Formula; Symmetry; System; Theory; Migration barrier [eV]
Tl3Ca; C2/m, no. 12; Tl interstitial migration, path: the easiest; ML-r2SCAN on a learned potential's paths; 0.01
PtZn2Ta9C6; P63/mmc, no. 194; Zn diffusion via vacancies, path: the easiest; ML-r2SCAN on a learned potential's paths; 0.85
ZnAl2Te2S2; Pa-3, no. 205; Al interstitial migration, ion charge: 2, path: the easiest; ML-r2SCAN+rVV10 on a learned potential's paths; 0.96
Sr3La(ZrN2)2F5; Cm; Sr migration by the vacancy mechanism, charge: 2, path: the easiest; ML-r2SCAN on a learned potential's paths; 1.12
δ-gallia; -; Ga diffusion via vacancies, ion charge: 3, path: the easiest; ML-r2SCAN on a learned potential's paths; 1.47
SnY2Te7; I4/mmm, no. 139; Te diffusion via vacancies, path: the easiest; ML-r2SCAN+rVV10 on a learned potential's paths; 0.51
LaAg3P2S8; C2/c; P migration by the interstitial mechanism, charge: 1, path: the easiest; ML-HSE06 on a learned potential's paths; 0.73
PbK2Si3O9; P63/m, no. 176; Pb diffusion via vacancies, ion charge: 2, path: the easiest; ML-HSE06 on a learned potential's paths; 1.92
CuYSrTe3; Cmcm, no. 63; Cu interstitial migration, ion charge: 1, path: the easiest; ML-r2SCAN+rVV10 on a learned potential's paths; 0.63
ordered Sr0.5Ba0.5O; Pnma, no. 62; Ba diffusion via vacancies, ion charge: 2, path: the easiest; ML-r2SCAN on a learned potential's paths; 1.37
Al3B; P63/mmc, no. 194; Al interstitial migration, path: the easiest; ML-r2SCAN on a learned potential's paths; 0.29
Mg6ScCrB6O18; R-3, no. 148; Mg diffusion via vacancies, ion charge: 2, path: the easiest; ML-HSE06 on a learned potential's paths; 1.68
Pt3Ru3Ti2O16; R-3m, no. 166; O diffusion via vacancies, ion charge: -2, path: the easiest; ML-HSE06 on a learned potential's paths; 1.58
PdV2Zr2; I4/mmm, no. 139; vanadium diffusion via vacancies, path: the easiest; ML-r2SCAN on a learned potential's paths; 0.73
In4ScCaO8; I-4, no. 82; O diffusion via vacancies, ion charge: -2, path: the easiest; ML-r2SCAN+U on a learned potential's paths; 0.99
GaNaTe2; R-3m, no. 166; Te interstitial migration, path: the easiest; ML-r2SCAN on a learned potential's paths; 0.28
NiGeO3; C2/m, no. 12; Ge diffusion via vacancies, ion charge: 2, path: the easiest; ML-HSE06 on a learned potential's paths; 1.47
VAl4O7; Cmcm, no. 63; O diffusion via vacancies, ion charge: -2, path: the easiest; ML-HSE06 on a learned potential's paths; 1.32
orthorhombic yttrium monoaluminate; -; O diffusion via vacancies, ion charge: -2, path: the easiest; ML-r2SCAN on a learned potential's paths; 0.66
bcc indium metal; -; In diffusion via vacancies, path: the easiest; ML-r2SCAN on a learned potential's paths; 0.13
ordered Zr0.5Ti0.5N; R-3m, no. 166; N diffusion via vacancies, path: the easiest; ML-r2SCAN on a learned potential's paths; 2.73
Sr3Si2; P4/mbm, no. 127; Sr diffusion via vacancies, path: the easiest; ML-r2SCAN on a learned potential's paths; 0.54
lutetium mononitride; Fm-3m, no. 225; Lu diffusion via vacancies, ion charge: 3, path: the easiest; ML-HSE06 on a learned potential's paths; 3.32
La; Fm-3m; La migration by the interstitial mechanism, path: the easiest; ML-HSE06 on a learned potential's paths; 0.07